Calculated results with some random noise added

- HfO2 (Pca21), La on Hf's site next to N on O's site: approximate HSE binding energy (positive if they attract) (La_Hf(-1) + N_O(+3) → La_Hf–N_O(+2)) 1.05 eV